According to ML-DFT (r2SCAN), MgNaGaF₆ (space group #149) has an electron effective mass of 0.60 electron masses.
At the ML-r²SCAN+rVV10 with HSE06 band edges level, the monoclinic SrAl₄O₇(001)/cubic CdTe(110) heterointerface shows a valence offset (film less substrate) of -2.20 eV.
At the ML-DFT (r2SCAN) level, Zr3C2Bi (space group P63/mmc) shows a predicted band gap of 0.00 eV.
According to ML-HSE06 with spin-orbit coupling where it matters, over all directions, AlIn₄RhO₉ (space group #165) has an electron effective mass of 0.30 electron masses.